1. Cs2HfSe3 (cesium hafnium selenide) (No. 11), Nd atom occupying a Hf lattice site (Nd_Hf), in the growth that favours it most: ML-r2SCAN+rVV10 with HSE06 band edges (remark: further charges may be stable) formation energy with Fermi level in mid gap 0.19 eV
2. SrCa2MgMn2Sb4 (No. 164), (01-12) slab, from the bulk band edges: ML-r2SCAN+rVV10 ionization energy 3.82 eV
3. SrTi0.25Hf0.75O3/KTaO3 interface, pseudomorphic on KNbO3(001): an ML model of a dielectric-dependent hybrid with spin–orbit coupling (remark: this method failed a lab check) electron barrier from the first layer into the second -1.06 eV
4. K2InBr5 (potassium indium bromide) (No. 107): ML-r2SCAN+rVV10 hole mass 2.08 m_e